ML-r2SCAN predicts that Ca5Ir4As4Br2F4(001) surface (#139) has a work function of 4.4 eV.